Calculated results with some random noise added

With approximate HSE06, we obtain for Ga on the Al sublattice in the first coordination shell of a single H interstitial in α-Al2O3 [R-3c] a binding energy associated with Ga_Al(0) + H_i(+1) → Ga_Al–H_i(+1) of -0.65 eV. With approximate HSE06, we obtain for the 1NN complex of H at an interstitial site with the O vacancy in polar orthorhombic HfO2 (remark: the atom fills the vacancy) a ε(+1/-1) above the valence band maximum of 4.93 eV. Calculations on Ge on the Si site paired with a Si vacancy with charge 0 in silicon with approximate r2SCAN yield a long-range migration barrier (in all three dimensions) of 0.53 eV. With approximate HSE06, we obtain for the Be_Si-Sc_Si pair in 4H-SiC [P63mc] (remark: Be_Si–Sc_Si can rearrange into a lower defect) a binding energy (positive if they attract) (Fermi level at the conduction band's bottom) of -0.66 eV. Calculations on the N vacancy beside Li replacing an Al atom in w-AlN with approximate HSE06 yield a location of ε(+1/0) above the valence band edge of 2.05 eV. With approximate HSE06, we obtain for the nearest-neighbour configuration of a single Na interstitial and the Mg_Si substitutional defect in α-quartz SiO2 a binding energy (positive if they attract) (Mg_Si(-2) + Na_i(+1) → Mg_Si–Na_i(-1)) of 2.31 eV. With approximate HSE06, we obtain for Mg on Hf's site next to W on Hf's site in Hf0.5Zr0.5O2 in hafnia's polar orthorhombic form, with Hf and Zr in alternate (001) planes a reaction energy gain for Mg_Hf(-2) + W_Hf(+1) → Mg_Hf–W_Hf(-1) of 0.74 eV. Calculations on a nearest-neighbor pair of the B vacancy and C at a B site in c-BN with approximate HSE06 yield a binding energy associated with C_B(+1) + v_B(-2) → C_B–v_B(-1) of 1.72 eV.